Properties predicted by machine learning for possibly hypothetical materials.

We ran ML-r2SCAN+rVV10 on W(110) on top of Mg-ended MgB2(0001) (remark: this method failed a lab check) and found that its work of separation is 3.4 J/m².